Surrogate-model predictions

α-quartz SiO2, complex of a P_Si substitution and a copper atom at an interstitial site by ML-estimated HSE06 => binding energy (positive if they attract) (P_Si(-1) + Cu_i(-1) → P_Si–Cu_i(-2)) 0.47 eV
zinc-blende ZnSe, interstitial Ag atoms [+2] by estimated r2SCAN => migration energy 0.46 eV